# Neural-network predictions (not calculations)

Si6Mn23(100) (No. 225) / ML-r²SCAN / O adsorption energy (r2SCAN): -1.71 eV
RuTaAs (No. 216), C_{As} center / ML-HSE06 (remark: further charges may be stable) / acceptor ionization energy (0/-): 0.45 eV